# ML estimates (not first-principles results)

According to ML-r2SCAN+rVV10, melt-quenched amorphous indium calcium potassium oxide (Ca/(In+Ca+K) = 0.26, K/(In+Ca+K) = 0.23) (remark: a learned potential made the glass) has a Young's modulus of 67 GPa.